Rough figures, taken from calculations and perturbed at random

formula  space group  case  theory  remark  result
wurtzite AlN  P63mc  germanium replacing an aluminum atom next to a vacant nitrogen site  approximate HSE06  a lower state of Ge_Al–v_N(-3) may be missing  -2/-3 level relative to the VBM 4.52 eV
4H-SiC  P63mc  Al_Si-C_Si complex  approximate HSE06  -  binding energy (positive if they attract) (Al_Si(0) + C_Si(0) → Al_Si–C_Si(0)) -0.65 eV
YOF  -  S on interstitial sites [+2], rhombohedral  approximate r2SCAN  In r2SCAN a form with the displaced host atom further from the guest, or the host further rearranged, lies up to 0.6 eV below the lowest compact form; In r2SCAN the search met a form with two or more host atoms on other elements' sites, 2.3 eV under the path's top  migration barrier (within the (0 0 1) plane) 1.86 eV
α-GaN  -  Ca substituting for Ga directly beside the Li interstitial  approximate HSE06  -  charge-conserving binding energy for Ca_Ga(0) + Li_i(+1) → Ca_Ga–Li_i(+1) 0.38 eV
baddeleyite-type HfO2  -  Si_Hf substitutional defect with the Si-on-Hf substitution as its nearest neighbour  approximate HSE06  some electrons of Si_Hf–Si_Hf(-4) may be the host's own; Si_Hf–Si_Hf(-4) may not be converged  -2/-4 level below the conduction band minimum 0.28 eV
In2O3  -  Ga_In–V_In complex [-3], bixbyite  approximate r2SCAN  -  kinetic barrier to long-range diffusion (in all three dimensions) 2.22 eV
Ge-I  -  first-neighbour pair formed by In occupying one Ge site and Ga on the Ge sublattice  approximate HSE06  -  depth of the -1/-2 level below the CBM -0.13 eV
Hf0.5Zr0.5O2 in hafnia's polar orthorhombic form, with Hf and Zr in alternate (001) planes  -  one C atom in place of a host O atom with one C atom in place of a host O atom as its nearest neighbour  approximate HSE06  the host may rearrange around C_O–C_O(+6); C_O–C_O(+6) may not be converged; a level of C_O–C_O may be missing  binding energy of the +6 complex 2.05 eV
zinc-blende GaAs  -  nearest-neighbour pair of Se occupying one As site and the Ga-on-As substitution  approximate HSE06  at or just beyond a band edge in HSE06  ε(+2/+1) above the valence band maximum 0.46 eV
alpha-quartz SiO2  -  nearest-neighbor pair of an oxygen vacancy and substitutional carbon on the silicon sublattice  approximate HSE06  C_Si–v_O(0) may not be converged; C_Si–v_O(0) has rearranged away from the named sites  binding energy (positive if they attract) (C_Si(0) + v_O(0) → C_Si–v_O(0)) 0.68 eV
β-Si3N4  P63/m  B substituting for Si paired with interstitial O  approximate HSE06  B_Si–O_i(0) can rearrange into a lower defect; B_Si–O_i can rearrange into a lower defect  binding energy of the pair in charge state 0 1.55 eV
wurtzite ZnO  -  Cu atom occupying a Zn site next to a Zn vacancy  approximate HSE06  -  location of ε(0/-1) above the valence band edge 0.92 eV
hexagonal La2O3  P-3m1  aluminum at a lanthanum site next to a Zr_La substitution  approximate HSE06  the host may rearrange around Al_La–Zr_La(+2)  binding energy (attraction positive) for Al_La(+1) + Zr_La(+1) → Al_La–Zr_La(+2) 0.11 eV
monoclinic ZrO2  -  complex of a N atom occupying an O site and a Ta atom occupying a Zr site  approximate HSE06  N_O–Ta_Zr(+8) may not be converged; N_O–Ta_Zr(+6) may not be converged  +8/+6 level, VBM-referenced 0.37 eV
α-Al2O3  -  complex of F at a site normally held by O and Ca on the Al sublattice at nearest-neighbour separation  approximate HSE06  -  binding energy (positive if they attract) (Ca_Al(-1) + F_O(-1) → Ca_Al–F_O(-2)) 0.68 eV
crystalline InGaZnO4, with Ga and Zn ordered in rows  -  vacancy of O next to interstitial H  approximate HSE06  v_O–H_i(+3) may not be converged  Fermi-level-dependent binding energy at mid-gap -0.35 eV
GeO2  P3121  Sn(i) in the +2 charge state, α-quartz  approximate HSE06  -  migration barrier (along [0 0 1]) 0.15 eV
diamond  -  complex of substitutional As on the C site and P at a site normally held by C at nearest-neighbour separation  approximate HSE06  As_C–P_C(0) has rearranged away from the named sites; the host may rearrange around As_C–P_C(0)  +2/0 transition level relative to the CBM (downward) 2.56 eV